ML-DFT-r2SCAN predicts that a (1 0 1)-oriented surface of monoclinic ZrGdF$_7$ (P2$_1$) has a surface energy of 0.47 J/m². ML-DFT-r2SCAN gives monoclinic MgAg$_2$GeS$_4$ (Pc) (temperature: 300) a mean lattice thermal conductivity with one isotope of each element at 300 K by the Boltzmann equation in r2SCAN of 0.57 W/(m K). ML-DFT-r2SCAN predicts that monoclinic TiAlGaO$_5$ (P2$_1$) (temperature: 300) has a mean lattice thermal conductivity with one isotope of each element at 300 K by the Boltzmann equation in r2SCAN of 8.9 W/(m K). ML-r²SCAN with HSE06 band edges gives Cd on O's site in FeOF (R-3) (remark: further charges may be stable) a transition level above valence band (0/-1) of 3.27 eV.